Surrogate-model predictions

- c-BN, C atom occupying a B site paired with Re substituting for B: ML-estimated HSE06 binding energy with pair and constituents neutral 1.8 eV
- monoclinic ZrO2, C atom at an interstitial site in charge state 0: ML-predicted HSE06 diffusion barrier 2.03 eV
- α-quartz SiO2, Sr on Si's site next to a vacancy of O: surrogate HSE06 energy gain upon Sr_Si(-2) + v_O(0) → Sr_Si–v_O(-2) 1.27 eV
- silicon, Cr interstitial with Te on the Si sublattice as its nearest neighbour: ML-estimated HSE06 binding energy evaluated at mid-gap 0.11 eV
- rhombohedral LaAlO3, interstitial Sb atom carrying total charge +5: ML-predicted r2SCAN migration barrier 3 eV
- GeO2, B_int with charge +3, rutile: ML-estimated r2SCAN migration enthalpy 0.95 eV
- InGaZnO4 (space group P2/m), Br_O-P_In pair, an ordered alloy: ML-predicted HSE06 binding energy (positive if they attract) (Br_O(+1) + P_In(+2) → Br_O–P_In(+3)) -0.46 eV
- β-Ga2O3, arsenic in place of one oxygen atom next to a H_i interstitial: estimated HSE06 binding energy (positive if they attract) (between neutral defects) 2.39 eV
- HfO2 (space group P21/c), Se migration by the vacancy mechanism, monoclinic, on O's site, paired with a vacancy of O, charge +2: surrogate r2SCAN diffusion barrier 2.73 eV
- bixbyite In2O3 (space group Ia-3), Sn on In's site next to Sr on In's site: ML-predicted HSE06 binding energy (positive if they attract) (between neutral defects) 2.47 eV
- Al2O3 (space group C2/m), -1 state of Sb_Al bound to a nearest-neighbour Al vacancy, θ-phase: ML-estimated HSE06 energy barrier for diffusion (excluding formation) 3.11 eV
- rutile SnO2, interstitial Cl next to interstitial Mn: estimated HSE06 binding energy at E_F = mid-gap -0.34 eV
- zinc-blende GaAs (space group F-43m), extra, interstitial Fe atom beside Ca in place of one Ga atom: ML-HSE06 neutral complex dissociation energy 1.27 eV
- CaF2 (space group Fm-3m), C_Ca-V_Ca complex: ML-predicted HSE06 association energy for C_Ca(+2) + v_Ca(0) → C_Ca–v_Ca(+2) 1.13 eV
- anatase TiO2, nearest-neighbour configuration of F at a site normally held by O and interstitial Na: estimated HSE06 binding energy, neutral complex from neutral partners -0.11 eV
- sphalerite-type CdTe, Al at a Cd site next to a P_Te substitution: surrogate HSE06 binding energy (attraction positive) for Al_Cd(+1) + P_Te(-1) → Al_Cd–P_Te(0) 0.56 eV